Neural-network predictions:

With ML-r2SCAN, we obtain for CaCuAgGa2 (space group I-4m2) a B_0 of 71 GPa.
With ML-r2SCAN, we obtain for Al–Ta–O–N glass (32.2 at.% Al, 7.6 at.% Ta, 46.4 at.% O and 13.9 at.% N) (remark: a learned potential made the glass) a formation energy E_f of -2.59 eV per atom.
With ML-r2SCAN+rVV10 with HSE06 band edges, we obtain for SiGe(110) (F-43m) covered by Y3TaO7(110) (C2221), fit 2 an E_v(Y3TaO7) - E_v(SiGe) of -3.82 eV.
Calculations on the (011) Mg2PtZr surface (space group No. 59) with ML-r2SCAN yield a WF of 3.43 eV.
With an ML model of the study of adsorption in HSE06 (starting from r2SCAN+rVV10's structures), we obtain for the (01-12) ScZr7Y4N12 surface (space group No. 160) an E_ads of CO (HSE06) of -1.05 eV.
With ML-r2SCAN, we obtain for the (211) surface of CaSO4 (space group I41/a) (from the bulk band edges) an E_vac − E_VBM of 7.98 eV.
With ML-r2SCAN+rVV10 with HSE06 band edges, we obtain for F on S's site in Fe4PS7 (space group R3) (in the growth that favours it most) (remark: further charges may be stable) a midgap formation energy of 1.77 eV.
With ML-r2SCAN, we obtain for Si–Mg–O–N glass (28.7 at.% Si, 12.9 at.% Mg, 35.1 at.% O and 23.4 at.% N) (remark: a learned potential made the glass) a formation energy E_f of -2.12 eV per atom.
Calculations on Bi2FeRb2Br3Cl6 (space group No. 8) with ML-r2SCAN+U+rVV10 and HSE06 yield an electronic part of the relative permittivity (ε_el) of 3.75.
Calculations on the interface between Zr0.6Si0.4O2 and monolayer MoTe2 with ML-r2SCAN with hybrid band edges (remark: a learned potential made the glass; this method failed a lab check) yield an E_c(Zr0.6Si0.4O2) - E_c(MoTe2) of 1.46 eV.
With ML-r2SCAN0, we obtain for Mg16BiSi7O31Br (space group No. 8) a predicted energy band gap of 6.14 eV.
With ML-r2SCAN+rVV10, we obtain for Cs2CaI (space group Cmcm) a plasma frequency of 1.59 eV.